The (1 0 0) face of orthorhombic Gd2Zr3O7S2 (space group #36) was studied in ML-DFT (r2SCAN), where its E_vac − E_VBM equals 6.77 eV.
Within ML-DFT (r2SCAN), the (0001) face of trigonal Gd18Mo2TeO36 (space group #147) is found to have an E_vac − E_VBM of 5.79 eV.